Estimates from a network trained on simulations for possibly hypothetical materials (not calculations).

Mn2 Nb3 V2 Zn1 (I4/mmm, #139)
functional: ML-DFT-r2SCAN
largest magnetic moment from the spin density integrated over an atomic sphere: 3.02 μB

In6 W1 Y1 (P4/mmm, #123)
functional: ML-DFT-r2SCAN
remark: probably metallic, and in good metals electrons carry most of the heat
κph,min: 0.575 W m⁻¹ K⁻¹

Zr2TiC2 (C2/c)
functional: ML-DFT-r2SCAN
ε2 at 0.75 eV excluding the intraband (Drude) term: 28.9

C2 Ca2 Ge2 Mn1 Ru3 (I4mm, #107)
functional: ML-DFT-r2SCAN
maximum plasma energy ħω_p: 2.99 eV

B2 F2 O3 Sn1 (P31m, #157)
functional: ML-DFT-r2SCAN
electronic part of the polarisability (αel): 8.8 Å³ per formula unit

Au8 Mg2 Sc1 (C2/m, #12)
functional: ML-DFT-r2SCAN
smallest eigenvalue of the unscreened plasma frequency tensor: 4.38 eV

In1 K1 Se2 (R3̄m, #166)
functional: ML-r2SCAN shifted to the HSE06 gap
ordinary-ray index of refraction at a wavelength of 589 nm: 2.79

Au1 Co1 Sr1 (P4/nmm, #129)
functional: ML-DFT-r2SCAN
absolute spin polarisation at the Fermi level: 2.0 %